# Estimates from a network trained on simulations for materials that may not exist (not calculations)

At the ML-r2SCAN+rVV10 level, W0.75Ca0.15Al0.1O2.55 glass (remark: a learned potential made the glass) shows a mass density (ρ) of 5.2 g cm⁻³.

According to ML-r2SCAN, ScAl3ZnCr14Mo3 (space group F-43m, #216) has a predicted band gap of 0.0 eV.

At the ML-r2SCAN level, Yb4Ga3Fe8 (space group I4/mmm, #139) shows an enthalpy of formation of -0.1 eV/atom.

At the ML-HSE06 with spin–orbit coupling level, GaAs0.5P0.5/GaAs on In0.5Al0.5As0.625P0.375(110) (remark: this method failed a lab check) shows a VBO (first layer relative to the second layer) of -0.1 eV.